A machine-learned model estimated all of the following values to approximate the stated functional; they are not calculations or measurements. Some random noise has been added.

In this work, the binding energy of the complex (neutral pair from neutral constituents, energy cost of separating the pair) for the B–P complex (B_i–P_Ca) in fluorite calcium fluoride at the ML-predicted HSE06 level is about 4.7 eV.
For the E_bind for neutral defects (> 0 is attractive) for a complex of a native oxygen interstitial and a titanium interstitial in hafnon (hafnium orthosilicate), the ML-predicted HSE06 value is about 5.6 eV.
The value we adopt for the ML-predicted HSE06 pairing energy (neutral defects, energy cost of separating the pair) of a defect pair of substitutional molybdenum on the zirconium site and substitutional antimony on the oxygen site in monoclinic ZrO2 is about 1.50 eV.
The ML-predicted HSE06 functional places the pair binding energy (positive means attraction) for neutral defects for Te on O's site next to interstitial Na in hexagonal La2O3 (P-3m1) at 0.4 eV.
Based on ML-predicted HSE06, the binding energy of the complex (energy released on pairing) for neutral defects for the complex formed by the Mo self-interstitial and a Ni-on-Mo substitution in molybdenite (MoS₂) (P6₃/mmc) is estimated at about 4.5 eV.
The binding energy (positive if they attract) (between neutral defects) for Bi on Ga's site next to interstitial Cl in zinc-blende GaP (F-43m), according to ML-predicted HSE06, is 1.41 eV.
For the binding energy of the complex for neutral pair from neutral constituents (isolated defects minus complex) for the Cr_{i}-O_{C} complex in 4H-CSi, the ML-predicted HSE06 value is 1.7 eV.
According to ML-predicted HSE06, the pair binding energy for neutral pair from neutral constituents (> 0 is attractive) for F on O's site next to interstitial C in anatase TiO2 (I41/amd) equals 1.4 eV.
Estimated pair binding energy (neutral pair from neutral constituents, > 0 is attractive) for the (S_{O}–Ga_{Sr}) defect complex in tetragonal SrTiO3 (ML-predicted HSE06): 1.6 eV.
For the binding energy (positive if they attract) (between neutral defects) of the v_Zr–Ba_Zr center in monoclinic zirconium dioxide, ML-predicted HSE06 yields 1.7 eV.
Q: What is the ML-predicted HSE06 binding energy Eb for neutral defects (positive means attraction) for the complex formed by Al at the Zn position and interstitial Ti (Al_Zn–Ti_i) in zinc-blende ZnS (F-43m, cubic)? A: about 0.8 eV.
The ML-predicted HSE06 number for the association energy (positive if bound) for neutral pair from neutral constituents of a substitutional bismuth impurity at the nitrogen site complexed with a substitutional arsenic impurity at the boron site in c-boron nitride is -1.7 eV.
Note that the ML-predicted HSE06 pair binding energy (neutral pair from neutral constituents, positive if bound) for the Au_Zr–Zr_i pair in zircon-type ZrSiO4 is 9.9 eV.
Using ML-predicted HSE06, we find that the Eb for neutral defects (> 0 is attractive) for N on S's site next to W on Mo's site in 2H-MoS2 (P63/mmc) is 0.5 eV.
The binding energy of the complex (> 0 is attractive) for neutral pair from neutral constituents that ML-predicted HSE06 assigns to a pair made of a La dopant on an In site and Mo in an interstitial position (La_In–Moᵢ) in bixbyite indium oxide is about 0.4 eV.
Estimated binding energy E<sub>b</sub> (positive if bound) for neutral defects for the H<sub>O</sub>–Hf<sub>i</sub> center in rutile tin dioxide (No. 136) (ML-predicted HSE06): 0.5 eV.
At the ML-predicted HSE06 level, the binding energy (neutral defects, positive = bound) for As replacing Zn paired with a missing Zn atom (As_Zn–v_Zn) in zinc-blende ZnSe is 2.87 eV.
Our ML-predicted HSE06 estimate of the binding energy (positive if they attract) (between neutral defects) for a C–Mo defect pair (C_Zn–Mo_Zn) in ZnO is about 0.82 eV.
